Values estimated by a neural network for known or invented materials

| Crystal | Space group | Case | Theory | Remark | Result |
|---|---|---|---|---|---|
| InP/AlAs<sub>1−x</sub>P<sub>x</sub> (x = 0.8125) heterojunction, strained to InAs (001) | - | - | ML-HSE06 with spin–orbit coupling | this method failed a lab check | hole barrier from the first layer into the second 0.0 eV |
| amorphous Ti73La27 oxide | - | - | ML-DFT-r2SCAN | a learned potential made the glass | predicted gap with tail states 3.1 eV |
| Mg3Si12Ge6As10 | P42/nnm | - | ML-DFT-r2SCAN | - | predicted band gap 0.7 eV |
| Ni1 Sc4 Zn3 | No. 123 | - | ML-DFT-r2SCAN | - | shear modulus 48 GPa |
| Ag5 Te4 | No. 25 | - | ML-r²SCAN, from the Fermi surface | - | mean plasma frequency 3.4 eV |
| wurtz-stannite Li<sub>2</sub>CdSnS<sub>4</sub> | - | substitutional fluorine impurity at the sulfur site (F<sub>S</sub>), in the growth that favours it most | ML-r²SCAN with HSE06 band edges | further charges may be stable | formation energy with Fermi level in mid gap 1.3 eV |
| Sr2ScAlO5 | Ima2 | Mn on Sc's site | ML-r²SCAN with HSE06 band edges | further charges may be stable | transition level above valence band (0/-1) 2.9 eV |
| F7 Sc1 Sr2 | No. 14 | - | ML-r²SCAN+rVV10 | - | bulk modulus 81 GPa |